formula  space group  functional  constant-volume specific heat capacity at 298 K [J g⁻¹ K⁻¹]
Bi₃O₆V  R3̄  ML-r2SCAN+U  0.272
CaH₄N₁₂P₆  Cmce  ML-r2SCAN  0.748
F₁₃Fr₂SbSiTh  P1̄  ML-r2SCAN  0.365
Fr4Na2Al2TlF15  R-3m  ML-r2SCAN  0.361
B₅Co₃MnO₁₄Yb  C2  ML-r2SCAN+U  0.548
Bi₃PSSe₂Te₂  C2/m  ML-r2SCAN+rVV10  0.195
O₄TiZn₂  Fd3̄m  ML-r2SCAN+U  0.566
KO₄RbRu  P2₁/m  ML-r2SCAN  0.498
GaTe₈Y₄  F4̄3m  ML-r2SCAN  0.217
Ga₂KS₄Tl  C2/c  ML-r2SCAN+rVV10  0.353
Au₆Zn₅  Immm  ML-r2SCAN  0.178
BiSc(NiO3)2  R-3  ML-r2SCAN  0.416
AlGa₂O₆V  C2/c  ML-r2SCAN+U  0.559
Heusler Ag₂GdIn  -  ML-r2SCAN  0.202
Hf₃Li₂O₉Si  Iba2  ML-r2SCAN  0.378
I₃Pa  P1̄  ML-r2SCAN+U+rVV10  0.162
AgLiN₂O₄  Fdd2  ML-r2SCAN  0.696
BiSSe  C2/m  ML-r2SCAN+rVV10  0.221
Cs₂Cu₂Pb₃S₁₀Sb₂  C2/m  ML-r2SCAN+rVV10  0.280
Bi₂CoRb₂  Cmcm  ML-r2SCAN+rVV10  0.188
BaNd2Tl2O7  P42/mnm  ML-r2SCAN  0.273
AgErCl4  P2/c  ML-r2SCAN+rVV10  0.340
AlCCoO  P6₃mc  ML-r2SCAN  0.610
BaO₅Ti  P1  ML-r2SCAN+U+rVV10  0.501
Ba4SiAs4  P42/nmc  ML-r2SCAN+rVV10  0.245
At₉C₃In  Cc  ML-r2SCAN  0.150
Bi₂ZnZr  I4/mcm  ML-r2SCAN  0.172
NiIn2GeO6  R3  ML-r2SCAN+U  0.417
Ni₃Ti₂  Cmcm  ML-r2SCAN  0.422
KLi₁₂Na₃O₁₆Si₄  I4/m  ML-r2SCAN  1.11
Nb₄SiTe₄  Pbam  ML-r2SCAN+rVV10  0.228
Zr6Ir23  Fm-3m  ML-r2SCAN  0.142